These calculated values have been blurred a little, so none is exact

Calculations on migration of the lithium interstitial in garnet YAG (charge state +1) with approximate DFT (r2SCAN) yield an energy barrier for three-dimensional migration of 0.23 eV.